Predictions of a model fitted to DFT for real and hypothetical materials (not first-principles results)

| Crystal | Symmetry | Functional | Result |
|---|---|---|---|
| triclinic Sm$_{5}$Y$_{11}$O$_{24}$ | P1 | ML-r²SCAN | r2SCAN-calculated ε$_{inf}$ 3.8 |
| tetragonal K$_{2}$F | P-4m2 | ML-r2SCAN+rVV10 | estimated band gap 0.0 eV |